According to ML-DFT (r2SCAN), cubic InNiNb6 [#200] has a bulk elastic modulus of 173 GPa.

At the ML-HSE06 with spin–orbit coupling level, an In0.9375Al0.0625As0.5P0.5/GaAs0.5Sb0.5 heterostructure, pseudomorphic on Al0.625Ga0.375P(001) (remark: this method failed a lab check) shows a conduction band lineup (second layer measured from the first layer) of 0.4 eV.

At the ML-DFT (PBEsol) level, tetragonal Sn4Co5Re [#123] shows a bulk resistivity at room temperature of 30 μΩ cm.

At the ML-hybrid DFT (HSE06) level, interstitial P in K2GeP2 [Ibam] (remark: further charges may be stable) shows a trap level E_t − E_v (0/-1) of 1.0 eV.

At the ML-r²SCAN with HSE06 band edges level, La3Se4 on top of AlGaN2(0001) (remark: this method failed a lab check) shows a Schottky barrier to the conduction band of 0.5 eV.

According to ML-hybrid DFT (HSE06), tetragonal Cu3BS4 [#121] has an estimated band gap E_g of 0.0 eV.

At the ML-r²SCAN+rVV10 with HSE06 band edges level, V(110) in contact with berlinite-type AlPO4(10−12) shows a Schottky barrier to the conduction band of 2.8 eV.

According to ML-DFT (r2SCAN), hexagonal Ga3PdRh2Sc3 [#189] has a G of 35 GPa.